Machine-learning estimates, not calculations

formula  space group  system  method  result
zinc-blende ZnS  -  F_S substitutional defect immediately neighbouring the S vacancy  ML-estimated HSE06  stabilization energy of the pair in F_S(+1) + v_S(+2) → F_S–v_S(+3) -0.48 eV
β-Si3N4  -  Hf-on-Si substitution and P substituting for N side by side  ML-estimated HSE06  binding energy (positive if they attract) (Hf_Si(-2) + P_N(0) → Hf_Si–P_N(-2)) 0.67 eV
zinc-blende GaP  -  Be_Ga-Si_Ga complex  surrogate HSE06  complex binding energy with E_F at mid-gap 0.34 eV
monoclinic Ga2O3  -  K atom occupying a Ga site paired with a Ga vacancy  ML-HSE06  reaction energy gain for K_Ga(-1) + v_Ga(+1) → K_Ga–v_Ga(0) 2.7 eV
silicon  -  nearest-neighbor pair of an extra, interstitial Ni atom and H substituting for Si  surrogate HSE06  stabilization energy of the pair in H_Si(-1) + Ni_i(0) → H_Si–Ni_i(-1) 0.88 eV
4H-SiC  -  one As atom in place of a host Si atom immediately neighbouring the Cu_i defect  ML-HSE06  binding energy of the neutral pair 1.2 eV
rutile SnO2  P42/mnm  As-on-Sn substitution as a nearest neighbour of Na occupying one Sn site  surrogate HSE06  binding energy of the -2 complex 1.67 eV
zinc-blende BAs  -  complex of chlorine on the arsenic site and an Y_B substitution  ML-estimated HSE06  binding energy (positive if they attract) (Cl_As(0) + Y_B(0) → Cl_As–Y_B(0)) 1.16 eV